# Approximate values from a learned model (not calculations)

At the ML-r2SCAN+rVV10 level, MgAs3Se3O2 (P21/c) shows a r2SCAN-BTE orientationally averaged lattice thermal conductivity at 300 K in the isotopically pure limit of 1.80 W/(m·K). According to ML-r²SCAN, Sr3SnF2 (Pnma) (temperature: 300) has a r2SCAN-BTE orientationally averaged lattice thermal conductivity at 300 K in the isotopically pure limit of 1.42 W/(m·K).